## β-In0.5Ga1.5O3/β-Al1.25Ga0.75O3 on β-Al0.25In0.25Ga1.5O3(−201)
an ML model of a dielectric-dependent hybrid+SOC results
remark: this method failed a lab check
conduction band offset E$_c$(β-Al$_{1.25}$Ga$_{0.75}$O$_3$) − E$_c$(β-In$_{0.5}$Ga$_{1.5}$O$_3$): 1.11 eV

## K0.5Ag0.5Nb0.75Sb0.25O3/NaTa0.5Sb0.5O3 on K0.5Ag0.5Nb0.75Sb0.25O3(001)
an ML model of a dielectric-dependent hybrid+SOC results
remark: this method failed a lab check
conduction band offset E$_c$(NaTa$_{0.5}$Sb$_{0.5}$O$_3$) − E$_c$(K$_{0.5}$Ag$_{0.5}$Nb$_{0.75}$Sb$_{0.25}$O$_3$): 1.33 eV

## interface of β-Ga$_{0.75}$Al$_{1.25}$O$_3$ with β-Ga$_{0.5}$Al$_{1.5}$O$_3$ on a ($\bar{2}$01) β-Al$_{0.75}$Ga$_{1.25}$O$_3$ substrate
an ML model of a dielectric-dependent hybrid+SOC results
remark: this method failed a lab check
conduction band offset E$_c$(β-Al$_{1.5}$Ga$_{0.5}$O$_3$) − E$_c$(β-Al$_{1.25}$Ga$_{0.75}$O$_3$): 0.18 eV

## interface of Pb$_{0.5}$Ba$_{0.5}$HfO$_3$ with PbZrO$_3$ on a (001) KTaO$_3$ substrate
an ML model of a dielectric-dependent hybrid+SOC results
remark: this method failed a lab check
conduction band offset E$_c$(PbZrO$_3$) − E$_c$(Ba$_{0.5}$Pb$_{0.5}$HfO$_3$): -0.45 eV

## interface of β-AlGa$_{0.5}$In$_{0.5}$O$_3$ with β-Al$_{1.25}$In$_{0.5}$Ga$_{0.25}$O$_3$ on a (010) β-Al$_{0.75}$In$_{0.25}$GaO$_3$ substrate
an ML model of a dielectric-dependent hybrid+SOC results
remark: this method failed a lab check
conduction band offset E$_c$(β-Al$_{1.25}$In$_{0.5}$Ga$_{0.25}$O$_3$) − E$_c$(β-AlIn$_{0.5}$Ga$_{0.5}$O$_3$): 0.38 eV

## interface of CaZrO$_3$ with Bi$_{0.5}$Y$_{0.5}$ScO$_3$ on a (001) KTaO$_3$ substrate
an ML model of a dielectric-dependent hybrid+SOC results
remark: this method failed a lab check
conduction band offset E$_c$(Y$_{0.5}$Bi$_{0.5}$ScO$_3$) − E$_c$(CaZrO$_3$): -0.54 eV

## interface of β-In$_{0.5}$Al$_{1.5}$O$_3$ with β-Al$_{1.25}$In$_{0.25}$Ga$_{0.5}$O$_3$ on a (010) β-Ga$_2$O$_3$ substrate
an ML model of a dielectric-dependent hybrid+SOC results
remark: this method failed a lab check
conduction band offset E$_c$(β-Al$_{1.25}$In$_{0.25}$Ga$_{0.5}$O$_3$) − E$_c$(β-Al$_{1.5}$In$_{0.5}$O$_3$): -0.06 eV

## KTa0.5Sb0.5O3/KTaO3 on Sr0.5Pb0.5TiO3(001)
an ML model of a dielectric-dependent hybrid+SOC results
remark: this method failed a lab check
conduction band offset E$_c$(KTaO$_3$) − E$_c$(KTa$_{0.5}$Sb$_{0.5}$O$_3$): -1.22 eV